Rough figures, taken from calculations and perturbed at random

Calculations on Si substituting for Al next to Ti substituting for Al in alpha-Al2O3 [R-3c] with approximate HSE06 yield a E_B (neutral) of 2.14 eV.
With approximate HSE06, we obtain for the B_Mg-H_i complex in MgO [Fm-3m] a pair binding energy (B_Mg(+1) + H_i(+1) → B_Mg–H_i(+2)) of 1.07 eV.
With approximate HSE06, we obtain for the V_Zn-H_i complex in crystalline InGaZnO4, with Ga and Zn ordered in rows a fixed-charge binding energy (q = -1) of 2.44 eV.
Calculations on Sn on the Ga sublattice with B on the Ga sublattice as its nearest neighbour in wurtzite GaN with approximate HSE06 yield a binding energy of the pair in charge state +1 of 0.08 eV.
With approximate HSE06, we obtain for a single Mg atom replacing Si with B substituting for C as its nearest neighbour in 4H-SiC [P63mc] (remark: B_C–Mg_Si can rearrange into a lower defect) a binding energy of the complex formed via B_C(-1) + Mg_Si(-1) → B_C–Mg_Si(-2) of 0.15 eV.
With approximate HSE06, we obtain for Li on Ga's site next to S on O's site in monoclinic Ga2O3 a fixed-charge binding energy for Li_Ga(-2) + S_O(0) → Li_Ga–S_O(-2) of 0.02 eV.
With approximate HSE06, we obtain for a complex of aluminum replacing a silicon atom and silicon at a nitrogen site in β-Si3N4 a complex binding energy for total charge 0 of -0.4 eV.
Calculations on an extra F atom between lattice sites adjacent to Ge occupying one Zr site in monoclinic ZrO2 [P21/c] with approximate HSE06 (remark: Ge_Zr–F_i can rearrange into a lower defect; F_i can rearrange into a lower defect) yield a complex binding energy for total charge -1 of 0.38 eV.
Calculations on the 1NN complex of one Ti atom in place of a host Hf atom with the Hf vacancy in polar orthorhombic HfO2 [Pca21] with approximate HSE06 (remark: the host may rearrange around Ti_Hf–v_Hf(0); Ti_Hf–v_Hf can rearrange into a lower defect; v_Hf(0) can rearrange into a lower defect; the host may rearrange around v_Hf(0); v_Hf can rearrange into a lower defect) yield a binding energy with pair and constituents neutral of -0.01 eV.
With approximate HSE06, we obtain for an empty Al lattice site and Sr substituting for La on neighbouring sites in rhombohedral LaAlO3 an energy released by the reaction Sr_La(-1) + v_Al(-3) → Sr_La–v_Al(-4) of -0.18 eV.
With approximate HSE06, we obtain for a N_O substitution paired with Y at a Zr site in zircon, ZrSiO4 a pair binding energy for a Fermi level at mid-gap of -0.56 eV.
With approximate HSE06, we obtain for the Li_Zn-V_Se complex in zinc-blende ZnSe a fixed-charge binding energy (q = -1) of 0.59 eV.